Estimated by a model fitted to DFT

compound; theory; remark; work of separation [J/m²]
I4/mmm Pt2Si (100) on Pm-3m ScPt3 (100); estimated r²SCAN+rVV10; -; 3.65
Pm-3m MgAu (111) on I4/mmm Sr4P2O (101); estimated r²SCAN+rVV10; this method failed a lab check: work of separation; 1.37
P6_3/mmc MnSb (10-11) on Cmcm CaSO4 (100); estimated r²SCAN+rVV10; this method failed a lab check: work of separation; 0.48
I4/mmm NbGa3 (001) on I-42m Cu2CdSiTe4 (103); estimated r²SCAN+rVV10; this method failed a lab check: work of separation; 1.58
Pm-3m TmTl (100) on F-43m GaSb (100); estimated r²SCAN+rVV10; this method failed a lab check: work of separation; 2.31
P4/nmm HfSiS(001) on P21/c ZnAs2(100); estimated r²SCAN+rVV10; this method failed a lab check: work of separation; 0.31
P6/mmm VB2(10-12) on I4/mmm Ba2SnO4(001); estimated r²SCAN+rVV10; this method failed a lab check: work of separation; 1.36
Im-3m Mo (100) on Cmce BaB2Se6 (001); estimated r²SCAN+rVV10; this method failed a lab check: work of separation; 2.85
P6/mmm ThIr5 (0001) on Pm-3m NbRh3 (111); estimated r²SCAN+rVV10; -; 5.39
P6_3/mmc WSe2 (0001) on Fm-3m NaCl (100); estimated r²SCAN+rVV10; -; 0.25
CoAl (110)/NiSi (111); estimated r²SCAN+rVV10; this method has passed no lab check, and failed one on pairs that react; 3.62
P63/mmc Zn(0001) on P4/mmm K2PdCl4(001); estimated r²SCAN+rVV10; this method failed a lab check: work of separation; 0.27
Fm-3m Ag(100) on C2/m Sr2Ru3O10(10-1); estimated r²SCAN+rVV10; -; 1.42
Fm-3m CoSi2 (111) on R3c BiFeO3 (11-20); estimated r²SCAN+rVV10; this method failed a lab check: work of separation; 2.03
R-3m Sb (0001) on Fm-3m YB12 (100); estimated r²SCAN+rVV10; -; 0.97
Ibam V6Si5(010) on P63mc MgTe(10-10); estimated r²SCAN+rVV10; this method failed a lab check: work of separation; 1.3